melt-quenched amorphous Ti₃₄.₆Zr₃.₈O₃₀.₈N₃₀.₈ by ML-r²SCAN with HSE06's shift (remark: a learned potential made the glass; this method failed a lab check) → predicted Tauc gap energy E_T 2.9 eV
HfScAsP (R3m, no. 160) by ML-r2SCAN → bulk resistivity at room temperature 20 μΩ cm